Values estimated by a neural network for possibly hypothetical materials (not first-principles results).

Q: What does ML-r²SCAN+rVV10 give for monoclinic C13H13N3O4 (11-1) in Pc, #7?
A: The E_vac − E_VBM is 5.45 eV.

Task: estimate the ML-r2SCAN result for Be/Ra site exchange in tetragonal Be3Ti6Ca3RaO19 in I4mm, #107 (charge: 0).
Answer: energy required to interchange two atoms on nearby lattice sites 4.25 eV

Q: What does ML-r2SCAN give for orthorhombic Hf2CsN3 in Aea2, #41?
A: The formation energy per atom is -1.48 eV per atom.

Q: What does ML-r²SCAN+rVV10 give for KI (110) [Fm-3m] deposited on MgS (100) [F-43m] (remark: this method failed a lab check)?
A: The ideal work of separation is 0.39 J m⁻².

Q: What does ML-r²SCAN+rVV10 with HSE06 band edges give for a Rh (111) coating on orthorhombic perovskite-structured NaTaO3 (120)?
A: The electron injection barrier is 0.72 eV.

Q: What does ML-r²SCAN+U give for rhombohedral Pu3KRb2O12 in R-3m, #166?
A: The modulus of rigidity is 23.2 GPa.

Task: estimate the ML-r²SCAN+rVV10 result for C11H12O5 in P-1.
Answer: CBM effective mass 6.5 m0

Task: estimate the ML-r2SCAN result for tetragonal PtCaGe3 in I4mm, #107.
Answer: formation energy per atom -0.59 eV per atom

Task: estimate the ML-r2SCAN result for Na3TaCr3Pt2Au in Amm2.
Answer: ω_p 2.16 eV

Task: estimate the ML-r²SCAN+rVV10 result for hexagonal GeSbO7As in P6_3mc, #186.
Answer: formation energy per atom -1.49 eV per atom

Task: estimate the ML-HSE06 result for tetragonal ordered Ga0.5Al0.5SiSe in I-42m, #121.
Answer: formation energy per atom -0.44 eV per atom

Task: estimate the ML-r2SCAN result for monoclinic Zn4Mg7Sr3 in C2/m, #12.
Answer: ω_p 3.99 eV

Task: estimate the ML-HSE06 result for monoclinic Cd7BiAs7Ir7F11 in Cm, #8.
Answer: estimated energy gap 0.49 eV

Q: What does ML-HSE06 give for monoclinic Mn3SiS2F6 in C2, #5?
A: The high-frequency relative permittivity is 3.25.

Q: What does ML-HSE06 give for rhombohedral C5H6O4S3 in R-3c, #167?
A: The estimated energy gap is 4.08 eV.

Q: What does ML-r²SCAN+rVV10 give for monoclinic Sc2Ge2S5 in C2/m, #12?
A: The estimated energy gap is 0.77 eV.

Q: What does ML-r²SCAN+rVV10 with HSE06 band edges give for a film of MgAl2O4 (100) [Fd-3m] on BaSnO3 (110) [Pm-3m]?
A: The valence-band edge of the film above that of the substrate is -0.35 eV.

Q: What does ML-r²SCAN+rVV10 give for single-layer PtTe2/Os (0001)?
A: The unrelaxed work of adhesion is 1.83 J m⁻².

Task: estimate the ML-r²SCAN+rVV10 result for cubic magnesium tin nitride (MgSnN2) in Fd-3m, #227.
Answer: B_0 187 GPa

Q: What does ML-r²SCAN, averaged at 300 K, over all directions give for monoclinic ordered MgGeSe0.25S1.75 in P2_1, #4?
A: The mean hole effective mass m_h* is 0.71 m0.

Q: What does ML-r²SCAN+U+rVV10 give for triclinic C2H20NiLi2N6O22P6 in P-1, #2?
A: The formation energy per atom is -1.38 eV per atom.

Q: What does ML-HSE06+SOC give for the junction between In0.4375Al0.5625As0.5P0.5 and GaAs on a (001) Al0.0625Ga0.9375As substrate (remark: this method failed a lab check)?
A: The conduction-band edge of the second layer above that of the first layer is -0.19 eV.

Q: What does ML-G0W0 with spin-orbit coupling give for triclinic Cr2BiNa3S6 in P-1, #2?
A: The estimated energy gap is 2.08 eV.

Q: What does ML-r2SCAN give for TiNi2Ga on ZnO(0001)?
A: The interfacial energy σ is -1.30 J m⁻².

Q: What does ML-HSE06 give for monoclinic N9H21As in Pc, #7?
A: The estimated energy gap is 3.59 eV.

Task: estimate the ML-RPBE result for monoclinic ZrAg2Te3 (20-1) in C2/m, #12.
Answer: RPBE E_ad(CO) -0.35 eV

Task: estimate the ML-r2SCAN result for K2Na3Ca2CoTeO9 in C2/m.
Answer: CBM effective mass 14.6 m0

Task: estimate the ML-r2SCAN result for orthorhombic Zn6RuNi5 (151) in Cmmm, #65.
Answer: surface energy 1.77 J m⁻²

Q: What does ML-r²SCAN+rVV10 give for a Rh (111) coating on Co2Si-structured Ni2Si (101) (remark: this method failed a lab check)?
A: The ideal work of separation is 4.51 J m⁻².

Q: What does ML-r2SCAN give for Pd/In site exchange in cubic InPdTi6 in Pm-3, #200 (charge: 0)?
A: The energy required to interchange two atoms on nearby lattice sites is 0.41 eV.

Task: estimate the ML-r²SCAN+rVV10 result for TiAl3 (112) [I4/mmm] deposited on PrSF (001) [P4/nmm], coincidence cell 2 (remark: this method failed a lab check).
Answer: ideal work of separation 1.20 J m⁻²

Task: estimate the ML-r2SCAN result for Ti10Au6C in P-31m.
Answer: intrinsic resistivity at 300 K 125 micro-ohm cm